the β-In0.25Al0.75GaO3/β-Ga0.5Al1.5O3 interface on a (001) β-AlIn0.25Ga0.75O3 substrate was studied in an ML model of a dielectric-dependent hybrid + spin-orbit coupling (remark: this method failed a lab check), where its electron barrier from the first layer into the second equals 0.86 eV.

Within ML-r2SCAN+rVV10 with HSE06 band edges, ML WS2/Rh (111) (remark: this method failed a lab check) is found to have an electron barrier of 0.94 eV.

Rh2Zn2Au in P4/mbm, No. 127 was studied in ML-r2SCAN meta-GGA, where its plasma frequency equals 4.27 eV.

InAlSn3N4 in P3m1, No. 156 was studied in ML-r2SCAN+rVV10, where its formation energy equals -0.25 eV per atom.

Within ML-r2SCAN meta-GGA, Ag5In3 in Cmmm, No. 65 is found to have a formation energy of -0.01 eV per atom.

glassy Si0.59La0.21Ti0.2O1.895 was studied in ML-r2SCAN meta-GGA (remark: a learned potential made the glass), where its static dielectric constant equals 10.2.

Sr3Tl2Se6 in C2/m, No. 12 (temperature: 300) was studied in ML-r2SCAN meta-GGA, where its mean lattice thermal conductivity with one isotope of each element at 300 K by the Boltzmann equation in r2SCAN equals 0.79 W/(m K).

monolayer ZrS2 on NbN(100) was studied in ML-r2SCAN+rVV10 with HSE06 band edges (remark: this method failed a lab check), where its electron barrier equals 0.33 eV.

The (01-12) surface plane of MgSi9N in R-3m, No. 166 (from the bulk band edges) was studied in ML-HSE06 hybrid DFT, where its ionization potential equals 4.90 eV.

Ge3AsP2 in C2/m, No. 12 was studied in ML-r2SCAN+rVV10, where its estimated band gap equals 0.73 eV.

La5Ga2Mg5 in C2/m was studied in ML-r2SCAN meta-GGA, where its formation energy equals -0.24 eV per atom.

Within ML-r2SCAN+rVV10, C4H7Ag3O12P2 in P-1, No. 2 is found to have a shear modulus of 13.0 GPa.

Within ML-r2SCAN+U, SiPtO4 in I4_1/a, No. 88 is found to have a bulk modulus of 234 GPa.

The (0001) surface of Sb2Pt7 in P-31m was studied in ML-RPBE, where its adsorption energy of H by RPBE equals -0.23 eV.

CoSi4Ni16Ge5 in Cmm2, No. 35 was studied in ML-r2SCAN meta-GGA, where its shear modulus equals 73 GPa.

Lu2O2S in P-3m1 was studied in ML-r2SCAN, averaged at 300 K, over all directions, where its mean hole mass equals 1.00 mₑ.

Ra2NiNpO6 in Fm-3m was studied in ML-r2SCAN meta-GGA, where its mean linear thermal expansion at 300 K equals 11.3 ppm/K.

Within ML-r2SCAN meta-GGA, melt-quenched amorphous Fe0.81W0.07B0.12 (remark: a learned potential made the glass; the modulus is about 15% above a fully relaxed glass's) is found to have a Young's modulus of 162 GPa.

CoAlCr4Te8 in Fddd was studied in ML-r2SCAN meta-GGA, where its bulk modulus equals 54 GPa.

Within ML-r2SCAN meta-GGA, the (101) surface plane of CaGaAlGeP4 in P2_1, No. 4 is found to have an ionization potential of 4.99 eV.

Within ML-r2SCAN+rVV10, ML α-In2Se3 (octahedral In down)/Nb (110) is found to have a unrelaxed work of separation of 5.91 J/m².

Within ML-r2SCAN meta-GGA, Cu2P2O7 in C2/c, No. 15 (remark: without LO-TO splitting) is found to have a highest zone-center phonon frequency of 1194 cm⁻¹.

The (010) surface of Sr2CuTeO6 in P-1 (from the bulk band edges) was studied in ML-r2SCAN meta-GGA, where its ionization potential equals 5.02 eV.

Within ML-BEEF-vdW, on RPBE's structures, the (10-11) surface plane of TiAlFeGeB2 in P-6m2, No. 187 is found to have an adsorption energy of OH by BEEF-vdW of -1.27 eV.

Within ML-r2SCAN+rVV10, hexagonal ZrNi3 (10-11) grown on tetragonal CuGaSe2 (101) (remark: this method failed a lab check) is found to have a work of separation of 2.39 J/m².

NaSr3SiS3 in Pban was studied in ML-r2SCAN meta-GGA, where its static dielectric constant equals 11.0.

Within ML-HSE06 hybrid DFT, glassy Ge0.26Te0.6Se0.14 (remark: a learned potential made the glass) is found to have an estimated gap without tail states of 1.38 eV.

Within ML-r2SCAN meta-GGA, Rb3K2ReO6 in C2/m, No. 12 (300 K) is found to have an isotopically pure lattice thermal conductivity of 1.44 W/(m K).

Within ML-r2SCAN meta-GGA, amorphous Ti71Nb14Hf15 oxide (remark: a learned potential made the glass) is found to have a static dielectric constant of 28.2.

MgSc6Zn3B6Rh in Pnma, No. 62 was studied in ML-r2SCAN meta-GGA, where its shear modulus equals 81 GPa.

Within ML-r2SCAN meta-GGA, Ca3(O3)(MoO3)3 in P1, No. 1 is found to have a bulk modulus of 66 GPa.

a Ge0.8Si0.2O1.22N0.52/GaN stack was studied in ML-r2SCAN with hybrid band edges (remark: a learned potential made the glass; this method failed a lab check), where its electron barrier equals 1.07 eV.